Calculated results with some random noise added

Compound & Symmetry & Case & Theory & Remark & Result \\
\hline
gallium nitride & - & As–Be defect pair (As_N–Beᵢ) & approximate HSE06 & the host may rearrange around As_N–Be_i(0) & binding energy E_b for neutral pair from neutral constituents (positive means attraction) 0.96 eV \\
o-hafnium oxide & Pca2₁ & Sr–Ti defect pair (SrHf–TiHf) & approximate HSE06 & the host may rearrange around Sr_Hf–Ti_Hf(0) & transition level (2−/0) above E_v 1.06 eV \\
4H-silicon carbide & P6₃mc & P–Ti defect pair (PSi–TiSi) & approximate HSE06 & - & donor level (0/+) above E_v 1.93 eV \\
ordered Hf₀.₅Zr₀.₅O₂ & Pc & Al–Ta defect pair (AlHf–TaHf), an ordered alloy & approximate HSE06 & - & double acceptor level (2−/−) above E_v 5.22 eV \\